Estimated by a model fitted to DFT

formula & space group & system & method & result \\
\hline
diamond cubic elemental silicon & Fd$\bar{3}$m & complex of a vanadium interstitial and a Mn interstitial & ML-predicted HSE06 & binding energy of the complex (positive means attraction) for (Mn$_\text{i}$-vanadium$_\text{i}$)[+] from Mn$_\text{i}$[0] + vanadium$_\text{i}$[+] 1.11 eV \\
2H-tungsten(IV) sulfide & - & complex of a Cu interstitial and N substituting for S & ML-predicted HSE06 & binding energy of the complex (positive means attraction) for (N$_\text{S}$-Cu$_\text{i}$)[0] from N$_\text{S}$[−] + Cu$_\text{i}$[+] 1.25 eV \\
wurtzite aluminium nitride & - & complex of Sc substituting for Al and As substituting for N & estimated HSE06 & binding energy of the complex (positive means attraction) for E$_{F}$ at the CBM -0.05 eV \\
zincite (zinc monoxide) & - & complex of a Zn interstitial and Sn substituting for Zn & surrogate HSE06 & binding energy of the complex (positive means attraction) for (Sn$_\text{Zn}$-Zn$_\text{i}$)[4+] from Sn$_\text{Zn}$[2+] + Zn$_\text{i}$[2+] -1.9 eV \\
monoclinic hafnium(IV) oxide & P2$_{1}$/c & complex of a Na interstitial and Cu substituting for Hf & ML-estimated HSE06 & binding energy of the complex (positive means attraction) for neutral defects 5.76 eV \\
cubic Sc2O3 & Ia-3 & Mn on Sc's site next to Si on Sc's site & ML-HSE06 & binding energy of the complex (positive means attraction) for (Mn$_\text{Sc}$-Si$_\text{Sc}$)[0] from Mn$_\text{Sc}$[−] + Si$_\text{Sc}$[+] 0.49 eV \\
monoclinic zirconium(IV) oxide & P2$_{1}$/c & complex of a F interstitial and Zn substituting for Zr & ML-estimated HSE06 & binding energy of the complex (positive means attraction) for neutral defects 1.35 eV \\
3C-carborundum & F$\bar{4}$3m & complex of O substituting for Si and B substituting for C & ML-predicted HSE06 & binding energy of the complex (positive means attraction) for (B$_\text{C}$-O$_\text{Si}$)[−] from B$_\text{C}$[−] + O$_\text{Si}$[0] 1.54 eV \\